Machine-learning estimates, not calculations

- GdAlO3(100) (Pnma) deposited on PbS(110) (Fm-3m): ML-r2SCAN+rVV10 work of separation 0.59 J/m²
- AlB2(10-11) (P6/mmm) deposited on YGa2(10-11) (P6/mmm): ML-r2SCAN+rVV10 work of separation 1.83 J/m²
- Cmcm CaAg(111) on Fm-3m LiH(100): ML-r2SCAN+rVV10 (remark: this method failed a lab check: work of separation) work of separation 0.43 J/m²
- Fd-3m LiGa(100) on Ibam SiS2(010): ML-r2SCAN+rVV10 (remark: this method failed a lab check: work of separation) work of separation 0.26 J/m²
- Pm-3m Ni3Si(110) on Fddd SrN6(011): ML-r2SCAN+rVV10 (remark: this method failed a lab check: work of separation) work of separation 1.16 J/m²
- Ir(100) (Fm-3m) deposited on MgAl2Se4(0001) (R-3m): ML-r2SCAN+rVV10 (remark: this method failed a lab check: work of separation) work of separation 1.13 J/m²
- Fm-3m Co(100) on Cmc21 Si2N2O(100): ML-r2SCAN+rVV10 (remark: this method failed a lab check: work of separation) work of separation 2.27 J/m²
- V(110) on Mo-ended Mo3Si(110) (A15 structure): ML-r2SCAN+rVV10 (remark: this method has passed no lab check, and failed one on pairs that react) work of separation 5.35 J/m²
- BaNbO3(100) (Pm-3m) deposited on KNiF3(100) (Pm-3m): ML-r2SCAN+rVV10 (remark: this method failed a lab check: work of separation) work of separation 2.18 J/m²
- NbRuSb(110) (F-43m) deposited on Cu2CdGeTe4(110) (I-42m): ML-r2SCAN+rVV10 work of separation 1.57 J/m²
- P3121 Te(10-10) on P-3m1 SrMg2N2(10-11): ML-r2SCAN+rVV10 work of separation 0.6 J/m²
- WB(001) (I41/amd) deposited on NbIr3(110) (Pm-3m): ML-r2SCAN+rVV10 work of separation 5.35 J/m²
- Pd(001)/ZnF2(110) stack: ML-r2SCAN+rVV10 (remark: this method failed a lab check: a work of adhesion's change between two substrates) work of separation 0.75 J/m²
- Ir(110) (Fm-3m) deposited on ScAl3(100) (Pm-3m): ML-r2SCAN+rVV10 work of separation 5.42 J/m²
- Sr2Ta2O7(010) (Cmcm) deposited on AlF3(11-20) (R-3c): ML-r2SCAN+rVV10 work of separation 0.73 J/m²
- P21 HfZrO4(001) [ferroelectric hafnia (100)] on Fm-3m KF(100): ML-r2SCAN+rVV10 work of separation 0.82 J/m²